Surrogate-model predictions

When fcc Cu(100)/HfO2(001) [Pbca] is calculated with ML-predicted r²SCAN+rVV10 (remark: this method failed a lab check: work of separation), the work of separation is 1.3 J/m².

When P-31m Ta2N(10-10) on C2/m Ni3Sn4(100) is calculated with ML-predicted r²SCAN+rVV10, the work of separation is 3.5 J/m².

When cubic LiBr(100)/rhombohedral Bi2Te3(0001) is calculated with ML-predicted r²SCAN+rVV10, the work of separation is 0.2 J/m².

When cubic TmAu(100)/cubic Rb2O(111) is calculated with ML-predicted r²SCAN+rVV10 (remark: this method failed a lab check: work of separation), the work of separation is 0.7 J/m².

When TiAl(101) bonded to TaN-terminated ε-Fe2N-structured Ta2N(−12−11) is calculated with ML-predicted r²SCAN+rVV10 (remark: this method has passed no lab check, and failed one on pairs that react), the work of separation is 3.9 J/m².

We ran ML-predicted r²SCAN+rVV10 on hexagonal Ta2GaC(0001)/α-V3S(101) and found that its work of separation is 4.3 J/m².

When hexagonal CuScO2(11-20)/orthorhombic SiS2(110) is calculated with ML-predicted r²SCAN+rVV10, the work of separation is 0.5 J/m².

We ran ML-predicted r²SCAN+rVV10 on V(110) bonded to orthorhombic perovskite-structured SrSnO3(001) (remark: this method failed a lab check: a work of adhesion's change between two substrates) and found that its work of separation is 4.5 J/m².

When orthorhombic ScAlO3(100)/cubic Cs2SnCl6(110) is calculated with ML-predicted r²SCAN+rVV10, the work of separation is 0.4 J/m².

When Fd-3m Ge(110) on R-3m KYS2(10-14) is calculated with ML-predicted r²SCAN+rVV10, the work of separation is 0.6 J/m².

When P42/mnm IrO2(100) on R-3m Bi4Se3(0001) is calculated with ML-predicted r²SCAN+rVV10, the work of separation is 1 J/m².

When cubic InAs(100)/tetragonal Ba2ZrO4(001) is calculated with ML-predicted r²SCAN+rVV10, the work of separation is 0.9 J/m².

We ran ML-predicted r²SCAN+rVV10 on Au(111) bonded to molybdenum disilicide-structured WSi2(110) (remark: this method has passed no lab check, and failed one on pairs that react) and found that its work of separation is 2.6 J/m².

We ran ML-predicted r²SCAN+rVV10 on tetragonal AgYTe2(001)/trigonal SiO2(10-11) and found that its work of separation is 1.5 J/m².

When trigonal CaCd2P2(0001)/cubic PbS(111) is calculated with ML-predicted r²SCAN+rVV10, the work of separation is 0.6 J/m².

When L12 CuAu3(110)/orthorhombic BaB2Se6(001) is calculated with ML-predicted r²SCAN+rVV10 (remark: this method failed a lab check: work of separation), the work of separation is 0.9 J/m².

We ran ML-predicted r²SCAN+rVV10 on Pnma NiGe(101) on P6/mmm YSi2(11-20) and found that its work of separation is 2.4 J/m².

We ran ML-predicted r²SCAN+rVV10 on CrB-type NiB(111)/cubic Cu3TaSe4(110) (remark: this method failed a lab check: work of separation) and found that its work of separation is 0.8 J/m².

We ran ML-predicted r²SCAN+rVV10 on cubic VN(100)/cubic BaMoO3(110) and found that its work of separation is 1.2 J/m².

We ran ML-predicted r²SCAN+rVV10 on hexagonal Zr(0001)/cubic PbSe(111) (remark: this method failed a lab check: work of separation) and found that its work of separation is 2.4 J/m².

When P63/mmc Ti2AlC(0001) on I-42m V3S(101) is calculated with ML-predicted r²SCAN+rVV10, the work of separation is 3.8 J/m².

When rutile RuO2(100)/cubic Cu3NbS4(110) is calculated with ML-predicted r²SCAN+rVV10 (remark: this method failed a lab check: work of separation), the work of separation is 1.3 J/m².

When orthorhombic Al4CO4(110)/hexagonal BeO(0001)A is calculated with ML-predicted r²SCAN+rVV10, the work of separation is 1.7 J/m².

When fcc Ni(111)/rock-salt KH(100) is calculated with ML-predicted r²SCAN+rVV10 (remark: this method failed a lab check: work of separation), the work of separation is 0.8 J/m².